Estimated by a model fitted to DFT

According to ML-r2SCAN+rVV10, SnO(001) with an Y2BiO2(001) overlayer (remark: this method failed a lab check: work of separation) has a work of separation per unit area of 1.23 J/m^2.
According to ML-r2SCAN+rVV10, InP(110) with a GaGeTe(0001) overlayer has a work of separation per unit area of 0.21 J/m^2.
At the ML-r2SCAN+rVV10 level, P63/mmc K3P(10-10) on C2/c Ta2O5(100) shows a work of separation per unit area of 0.74 J/m^2.
According to ML-r2SCAN+rVV10, VB2(10-11) with a TaRu(111) overlayer has a work of separation per unit area of 4.22 J/m^2.
According to ML-r2SCAN+rVV10, hexagonal Co(0001) with a ScPd3(100) overlayer has a work of separation per unit area of 3.6 J/m^2.
According to ML-r2SCAN+rVV10, YNbO4(010) with an Ag2BaSnSe4(001) overlayer has a work of separation per unit area of 0.5 J/m^2.
At the ML-r2SCAN+rVV10 level, Pm-3m YAg(100) on Pnma Sr2Si(001) (remark: this method failed a lab check: work of separation) shows a work of separation per unit area of 1.32 J/m^2.
At the ML-r2SCAN+rVV10 level, NiAl(111) with a Hf3Al3C5(0001) overlayer shows a work of separation per unit area of 3.28 J/m^2.
At the ML-r2SCAN+rVV10 level, ZnSe2(100) with an IrO2(110) overlayer (remark: this method failed a lab check: work of separation) shows a work of separation per unit area of 1.7 J/m^2.
According to ML-r2SCAN+rVV10, Cmcm NiB(010) on P-421c Pd4Se(110) has a work of separation per unit area of 3.49 J/m^2.
At the ML-r2SCAN+rVV10 level, Pm-3m PrCd(111) on P-3m1 HfS2(0001) (remark: this method failed a lab check: work of separation) shows a work of separation per unit area of 1.4 J/m^2.
At the ML-r2SCAN+rVV10 level, Bi2In4S9(100) with a LiCl(100) overlayer shows a work of separation per unit area of 0.2 J/m^2.